Machine-learning estimates, not calculations

2H-tungsten disulfide (P6_3/mmc), tin incorporated on the tungsten sublattice neighboring tin incorporated on the tungsten sublattice; ML-HSE06; pairing energy (Sn(W)′ + Sn(W)′ -> (Sn(W)–Sn(W))′′, energy cost of separating the pair): -0.08 eV
monoclinic zirconia (P2_1/c), missing zirconium atom neighboring magnesium incorporated on the zirconium sublattice; surrogate HSE06; pairing energy (Mg(Zr)′′ + v(Zr)^× -> (Mg(Zr)–v(Zr))′′, energy cost of separating the pair): 0.6 eV
antiferrodistortive strontium titanate, iron incorporated on the strontium sublattice neighboring beryllium incorporated on the strontium sublattice; ML-estimated HSE06 (remark: shallow levels aren't counted); transition level ε(0/−1) measured from the VBM: 3.01 eV
zinc-blende InP (F-43m), As on In's site next to O on P's site; ML-predicted HSE06; pairing energy (As(In)^× + O(P)^× + e⁻ -> (As(In)–O(P))′, energy cost of separating the pair): 1.22 eV
C (Fd-3m), Re migration by the vacancy mechanism, diamond-cubic, on C's site, paired with a vacancy of C, charge +1; ML-HSE06; migration barrier: 8.14 eV
wurtzite gallium nitride (P6_3mc), molybdenum incorporated on the gallium sublattice neighboring lithium incorporated on the gallium sublattice; ML-predicted HSE06 (remark: shallow levels aren't counted); transition level ε(+2/+1) measured from the VBM: 0.26 eV
wurtzite zinc oxide (P6_3mc), zinc self-interstitial neighboring carbon incorporated on the zinc sublattice; ML-estimated HSE06 (remark: shallow levels aren't counted); transition level ε(+2/+1) measured from the VBM: 2.19 eV
monoclinic hafnium oxide, manganese interstitial defect neighboring a missing oxygen atom; ML-predicted HSE06; pairing energy (v(O)^•• + Mn(i)^• -> (v(O)–Mn(i))^•••, energy cost of separating the pair): 0.43 eV
diamond-cubic Ge (Fd-3m), Al on Ge's site next to interstitial Na; surrogate HSE06; pairing energy (E_F = E_v + E_g/2, energy cost of separating the pair): 0.38 eV
rhombohedral lanthanum aluminate, rhenium hopping between interstitial positions, charge state 0; estimated r2SCAN; migration barrier: 1.63 eV
zinc-blende gallium phosphide, scandium incorporated on the gallium sublattice neighboring aluminum incorporated on the gallium sublattice; ML-HSE06; pairing energy (Al(Ga)^× + Sc(Ga)^× -> (Al(Ga)–Sc(Ga))^×, energy cost of separating the pair): 0.01 eV
β-silicon nitride, strontium incorporated on the silicon sublattice neighboring a silicon-on-nitrogen antisite; surrogate HSE06; pairing energy (p-type limit, E_F = E_v, energy cost of separating the pair): 5.74 eV
4H-silicon carbide, tungsten incorporated on the carbon sublattice neighboring a carbon-on-silicon antisite; estimated HSE06; pairing energy (C(Si)^× + W(C)^× -> (C(Si)–W(C))^×, energy cost of separating the pair): 2.22 eV
zinc-blende Si0.5Ge0.5, yttrium incorporated on the germanium sublattice neighboring phosphorus incorporated on the silicon sublattice, ordered alloy; ML-estimated HSE06; pairing energy (p-type limit, E_F = E_v, energy cost of separating the pair): 0.62 eV
2H-molybdenum disulfide (P6_3/mmc), missing sulfur atom neighboring boron incorporated on the molybdenum sublattice; estimated HSE06; pairing energy (E_F = E_v + E_g/2, energy cost of separating the pair): 0.99 eV
α-calcium fluoride, titanium incorporated on the calcium sublattice neighboring phosphorus incorporated on the calcium sublattice; estimated HSE06; pairing energy (P(Ca)′′′ + Ti(Ca)^× -> (P(Ca)–Ti(Ca))′′′, energy cost of separating the pair): 1.43 eV